# A fitted model's guesses for possibly hypothetical materials

KPb3SiS4Br3 (P63) / ML-HSE06 / estimated electronic band gap: 3.37 eV
Zn5SeS4 (I-4) / ML-evGW0 / estimated electronic band gap: 3.70 eV
Ag3AsS3 (P2_1/c, monoclinic) / ML-evGW0 / estimated electronic band gap: 2.49 eV
ordered TiGe0.125Si0.875O4 (I-4, tetragonal) / ML-PBE0 / estimated electronic band gap: 5.44 eV
C18H18N8NiO2 (P-1, triclinic) / ML-DD-r2SCANH with spin-orbit coupling / estimated electronic band gap: 4.70 eV
ordered Al0.25Ga0.75AgTeS (P-1, triclinic) / ML-HSE06 / estimated electronic band gap: 1.78 eV
TaTcSn2P12 (R3m, rhombohedral) / ML-HSE06 / estimated electronic band gap: 0.04 eV
Bi2Se2S (Pnma, orthorhombic) / ML-HSE06 / estimated electronic band gap: 1.53 eV
B3H5C3N (R3, rhombohedral) / ML-G0W0 with spin-orbit coupling / estimated electronic band gap: 5.69 eV
LiCaHg3InO6 (C2, monoclinic) / ML-HSE06 / estimated electronic band gap: 2.92 eV
C14H14Br4O4Sr (Cc, monoclinic) / ML-HSE06 / estimated electronic band gap: 4.56 eV
RbNi(CO3)2 (C2/c, monoclinic) / ML-HSE06 / estimated electronic band gap: 0.07 eV
ordered InAgTe1.5Se0.125S0.375 (Pm, monoclinic) / ML-HSE06 / estimated electronic band gap: 0.91 eV
Mn7Zn14Cu2SO33 (P31m, trigonal) / ML-HSE06 / estimated electronic band gap: 1.73 eV
Ba4Ti2SiPtO12 (P21/m) / ML-HSE06 / estimated electronic band gap: 3.31 eV
Zr4CuO9 (Fmmm, orthorhombic) / ML-HSE06 / estimated electronic band gap: 3.21 eV